Surrogate-model predictions

## wurtzite AlN, Mo-on-Al substitution directly beside interstitial N
ML-predicted HSE06 results
remark: shallow levels aren't counted
transition level above valence band (0/-1): 4.09 eV

## fluorite-type CoSi2, P_Co with a neighbouring V_Co
surrogate r2SCAN results
energy barrier for diffusion (excluding formation): 2.92 eV

## alpha-Al2O3, F_O-Li_Al complex
ML-predicted HSE06 results
binding energy for F_O(+1) + Li_Al(0) → F_O–Li_Al(+1): 0.86 eV

## 2H-WSe2, Li_W substitution paired with P replacing a Se atom
surrogate HSE06 results
remark: shallow levels aren't counted
-2/-3 ionization level above the VBM: 1.37 eV